formula  space group  system  method  work function φ [eV]
BaZnSbTe4  Cmm2, No. 35  (001) surface  ML-LDA  4.87
Sc4Nb2Zn3Si2N  Pm, No. 6  (010) surface  ML-r²SCAN  3.73